# Neural-network predictions for known or invented materials

Task: estimate the ML-r2SCAN+rVV10 shifted to the HSE06 gap result for AgLiRb2Se2 (Ibam).
Answer: estimated blueshift of the absorption onset from the bandgap 0.09 eV

Q: What does ML-r2SCAN+rVV10 give for Gd8H20N6O4S2 (P-1)?
A: The inverse volume compressibility is 52 GPa.

Q: What does ML-r2SCAN+U give for F4MnRa (Cmc2_1)?
A: The mean-field critical temperature is 69 K.

Q: What does ML-r2SCAN give for CsNa5O2Se (Pc)?
A: The m*h,∥c is 7 m0.